According to ML-r²SCAN+rVV10, amorphous Hf$_{0.44}$W$_{0.38}$Ta$_{0.18}$O$_{x}$ (remark: a learned potential made the glass) has a ΔE$_{form}$ of -2.9 eV/atom. According to ML-r²SCAN, amorphous Ni53P25Fe12W10 (remark: a learned potential made the glass) has a ΔE$_{form}$ of -0.2 eV/atom. According to ML-r²SCAN, amorphous W–Fe–Zr–Ta (42 at.% W, 23 at.% Fe, 23 at.% Zr and 12 at.% Ta) (remark: a learned potential made the glass) has a ΔE$_{form}$ of 0.3 eV/atom. At the ML-r²SCAN level, amorphous Fe71B22Hf7 (remark: a learned potential made the glass) shows a ΔE$_{form}$ of 0.0 eV/atom. According to ML-r²SCAN+rVV10, amorphous Si$_{3}$N (ρ = 2.645 g/cm³) (remark: a learned potential made the glass) has a ΔE$_{form}$ of -0.2 eV/atom. At the ML-r²SCAN+rVV10 level, amorphous Ta$_{0.57}$Ti$_{0.36}$Hf$_{0.07}$O$_{x}$ (remark: a learned potential made the glass) shows a ΔE$_{form}$ of -3.2 eV/atom. According to ML-r²SCAN+rVV10, amorphous Ge–Sb–Te (28 at.% Ge, 35 at.% Sb and 37 at.% Te) (remark: a learned potential made the glass) has a ΔE$_{form}$ of 0.1 eV/atom. According to ML-r²SCAN+rVV10, amorphous Al–Si–N (77 at.% Al, 13 at.% Si and 10 at.% N, ρ = 2.675 g/cm³) (remark: a learned potential made the glass) has a ΔE$_{form}$ of 0.0 eV/atom. At the ML-r²SCAN+rVV10 level, amorphous Zn50Ga29In21 oxide (remark: a learned potential made the glass) shows a ΔE$_{form}$ of -1.7 eV/atom. At the ML-r²SCAN+rVV10 level, amorphous Mg–Nb–S (63 at.% Mg, 19 at.% Nb and 18 at.% S) (remark: a learned potential made the glass) shows a ΔE$_{form}$ of -0.3 eV/atom. According to ML-r²SCAN, amorphous Co64Zr29Al7 (remark: a learned potential made the glass) has a ΔE$_{form}$ of -0.1 eV/atom. According to ML-r²SCAN+rVV10, amorphous Si$_{0.48}$La$_{0.37}$Ba$_{0.15}$O$_{x}$ (remark: a learned potential made the glass) has a ΔE$_{form}$ of -3.4 eV/atom. According to ML-r²SCAN, amorphous Zr–Fe–W–Ta (65 at.% Zr, 26 at.% Fe, 6 at.% W and 3 at.% Ta) (remark: a learned potential made the glass) has a ΔE$_{form}$ of 0.1 eV/atom. At the ML-r²SCAN+rVV10 level, amorphous Nb61Ta34Te5 oxide (remark: a learned potential made the glass) shows a ΔE$_{form}$ of -2.8 eV/atom. According to ML-r²SCAN, amorphous Ni29Mn35Sr36 (remark: a learned potential made the glass) has a ΔE$_{form}$ of 0.1 eV/atom. According to ML-r²SCAN, amorphous Co74Ti11W15 (remark: a learned potential made the glass) has a ΔE$_{form}$ of 0.1 eV/atom. According to ML-r²SCAN+rVV10, amorphous Nb37Te35Ti19Ni9 oxide (remark: a learned potential made the glass) has a ΔE$_{form}$ of -2.3 eV/atom. According to ML-r²SCAN+rVV10, amorphous Y$_{0.37}$Zr$_{0.31}$Al$_{0.2}$Hf$_{0.12}$O$_{x}$ (remark: a learned potential made the glass) has a ΔE$_{form}$ of -3.7 eV/atom. At the ML-r²SCAN+rVV10 level, amorphous B$_{0.37}$Si$_{0.32}$Y$_{0.23}$Al$_{0.08}$O$_{x}$ (remark: a learned potential made the glass) shows a ΔE$_{form}$ of -3.1 eV/atom. At the ML-r²SCAN level, amorphous Fe–Hf–Zr (82 at.% Fe, 13 at.% Hf and 5 at.% Zr) (remark: a learned potential made the glass) shows a ΔE$_{form}$ of 0.1 eV/atom. According to ML-r²SCAN+rVV10, amorphous Ta74Mg26 oxynitride with 39% N (remark: a learned potential made the glass) has a ΔE$_{form}$ of -2.3 eV/atom. At the ML-r²SCAN+rVV10 level, amorphous Bi$_{0.5}$Zn$_{0.5}$O$_{x}$ (remark: a learned potential made the glass) shows a ΔE$_{form}$ of -1.4 eV/atom. At the ML-r²SCAN+rVV10 level, amorphous Al$_{0.52}$Zr$_{0.35}$Si$_{0.13}$O$_{x}$ (remark: a learned potential made the glass) shows a ΔE$_{form}$ of -3.3 eV/atom. According to ML-r²SCAN, amorphous Fe–Cr–B (70 at.% Fe, 22 at.% Cr and 8 at.% B) (remark: a learned potential made the glass) has a ΔE$_{form}$ of 0.2 eV/atom.